Estimates, from a fitted model

For each compound: ML-estimated band gap [electron volts]; ML-estimated highest optical mode frequency [cm⁻¹]; ML-estimated compression modulus [GPa]; ML-estimated temperature of fusion [K]; ML-estimated formation energy [eV/at.]
niobium iron sulfide NbFe3S7 (P-1, triclinic) 0.65, 450, 60, 1300, -0.73
lutetium ytterbium vanadium oxide Lu0.67Yb0.33VO4 3.6, 940, 147, 2100, -3.2
LuH2Br 3.0, 1334, 41.0, 1200, -1.1
Cu0.5Sb0.2As0.8Pb1.75S4 1.3, 407, 31.7, 900, -0.37
K2Te2C 2.3, 815, 13.6, 790, -0.50
AlCu0.96Ag0.04Te2 2.2, 320, 53, 1200, -0.46
lithium gallium indium telluride LiGa0.42In0.58Te2 1.8, 342, 29.4, 940, -0.70
barium lithium magnesium selenide BaLi2MgSe4 2.1, 364, 34.1, 1300, -1.5
Ag2AsO3 2.3, 807, 62, 870, -0.9
Cs2Ge(AsS3)2 2.3, 436, 15.1, 770, -0.71
Zn0.84S0.7Ga0.16P0.3 2.6, 403, 76, 1600, -0.9
Li8H4WO6 4.1, 2140, 42.6, 930, -1.7
barium yttrium silver selenide BaYAg3Se4 1.5, 218, 48.7, 1400, -1.2
K6Ge2Te6.9Se0.1 1.5, 246, 13.8, 900, -0.9
LiSe 1.5, 362, 27.5, 900, -1.0
Dy0.08Ho0.92Bi2BrO4 2.4, 535, 75, 1500, -2.1